ML-r²SCAN gives the (010) surface plane of monoclinic TiCu2CaO4 [P2/c] an IP of 4.20 eV.

ML-r²SCAN predicts that the (11-20) surface plane of rhombohedral SnCa4O6 [R-3c] has an IP of 4.76 eV.

ML-r²SCAN gives the (0001) surface plane of hexagonal ZnFrSb [P-6m2] an IP of 1.28 eV.

ML-r²SCAN predicts that the (001) surface plane of triclinic K2Se2O7 [P-1] has an IP of 7.40 eV.